Machine-learning estimates, not calculations

[ML-r²SCAN+rVV10] cubic SrTl(100) on an orthorhombic Cu2SnTe3(010) substrate: work of separation = 1.8 J/m²
[ML-r²SCAN+rVV10] orthorhombic antiperovskite Sr3SiO(010) on a monoclinic TaON(100) substrate: work of separation = 2 J/m²
[ML-r²SCAN+rVV10] R3m MoS2(0001) on P-6c2 BaTiSi3O9(0001): work of separation = 0.4 J/m²
[ML-r²SCAN+rVV10] Pm-3m ZrIr3(100) on I4/mmm Bi2O2Se(112) (remark: this method failed a lab check: work of separation): work of separation = 2.4 J/m²
[ML-r²SCAN+rVV10] rhombohedral In6WO12(0001) on a cubic K2Se(111) substrate: work of separation = 0.5 J/m²
[ML-r²SCAN+rVV10] NaCl-type ThSe(100) on a bcc V(110) substrate: work of separation = 2.4 J/m²
[ML-r²SCAN+rVV10] cubic HoTl(100) on a fluorite-type PtIn2(110) substrate: work of separation = 2.6 J/m²
[ML-r²SCAN+rVV10] Pm-3m HoHg(110) on Fd-3m ZrW2(100): work of separation = 3.3 J/m²
[ML-r²SCAN+rVV10] cubic VN(100) on a fluorite-type DyH2(110) substrate: work of separation = 1.7 J/m²
[ML-r²SCAN+rVV10] scheelite-type HfGeO4(112) on a rhombohedral RbLuSe2(0001) substrate: work of separation = 0.6 J/m²
[ML-r²SCAN+rVV10] hexagonal Re(0001) on a cubic LaPb3(111) substrate: work of separation = 2.5 J/m²
[ML-r²SCAN+rVV10] Fm-3m Cu(110) on P-3m1 Ge2As2Te5(0001) (remark: this method failed a lab check: work of separation): work of separation = 1.5 J/m²